Estimates for ideal, clean interfaces

Cmcm ScGe2(010) on Fm-3m ErAs(100) by ML-estimated r2SCAN+rVV10 => work of separation 1.5 J/m²
film of Nb2B3 (111) on TiTc (110) by ML-estimated r2SCAN+rVV10 => work of separation 4.4 J/m²
film of NdHg (110) on V3Si (110) by ML-estimated r2SCAN+rVV10 => work of separation 3 J/m²
film of TiB2 (0001) on InP (111)B by ML-estimated r2SCAN+rVV10 (remark: this method failed a lab check: work of separation) => work of separation 3.8 J/m²
film of HfC (100) on AgLaOS (001) by ML-estimated r2SCAN+rVV10 (remark: this method failed a lab check: work of separation) => work of separation 1.4 J/m²
P-6m2 LiPd(0001) on Pbcn Mo2C(111) by ML-estimated r2SCAN+rVV10 => work of separation 3.2 J/m²
I4/mmm NbPd3(112) on Pnma LaRhO3(110) by ML-estimated r2SCAN+rVV10 (remark: this method failed a lab check: work of separation) => work of separation 2.9 J/m²
P4/nmm NdSF(001) on P-4m2 AlInP2(112) [zincblende (110)] by ML-estimated r2SCAN+rVV10 => work of separation 0.6 J/m²
film of TiSe2 (0001) on KAuO2 (001) by ML-estimated r2SCAN+rVV10 (remark: this method failed a lab check: work of separation) => work of separation 0.3 J/m²
P4/mmm NbRu(101) on P63/mmc Co(10-10) by ML-estimated r2SCAN+rVV10 => work of separation 4.7 J/m²
film of ε-GaSe (0001) on LaN (100) by ML-estimated r2SCAN+rVV10 => work of separation 0.5 J/m²
film of YGe (010) on MgB2 (10-11) by ML-estimated r2SCAN+rVV10 => work of separation 2.3 J/m²